ML estimates for known or invented materials (not calculations)

* Si in Ni at 850 K: ML-r²SCAN free energy of segregation to grain boundaries -0.39 eV
* C6H5ClIN(101) (No. 19): ML-r2SCAN+rVV10 surface energy 0.13 J/m2
* SrGa3(BO3)4 (No. 155), V_O⁰, O-rich: ML-r²SCAN formation energy 0.24 eV
* ruthenium aluminide (110)/rock salt-structured strontium oxide (110): ML-r2SCAN+rVV10 (remark: this method failed a lab check) work of separation 1.54 J/m²
* AgCdF3 (No. 11): ML-r²SCAN (remark: without LO-TO splitting) highest zone-center phonon frequency 413 cm-1
* Li2Ni2IrPtInSn (R3m), (11-20) surface: ML-r²SCAN surface energy 1.26 J/m2
* Y7Ni4ScF32 (Cm), (021) surface, from the bulk band edges: ML-r2SCAN+U ionization energy 8.29 eV
* SrMgSnSiP4 (Pc): ML-r²SCAN formation energy -0.59 eV/atom
* K2Ba8PuPa2S8 (No. 1): ML-r2SCAN+rVV10 predicted band gap 0.00 eV
* CaSc2O4 (No. 63): ML-r²SCAN (remark: without LO-TO splitting) highest zone-center phonon frequency 672 cm-1
* amorphous Ag79Zn15La6 oxide: ML-r²SCAN (remark: a learned potential made the glass) static dielectric constant 17.3
* Cmc21 Si2N2O(010) on P21/c La2Si2O7(011): ML-r2SCAN+rVV10 with HSE06 band edges valence offset (film less substrate) 0.76 eV
* TiB glass (atomic ratio Ti:B = 59:41): ML-r²SCAN (remark: a learned potential made the glass; the modulus is about 15% above a fully relaxed glass's) Young's modulus 196 GPa
* NbReSeI2 (No. 2): ML-r2SCAN+rVV10 predicted band gap 0.69 eV
* LiSn3Se6 (No. 12): ML-r²SCAN shear modulus 16.0 GPa
* CsCo5S8 (No. 12): ML-r²SCAN formation energy -0.61 eV/atom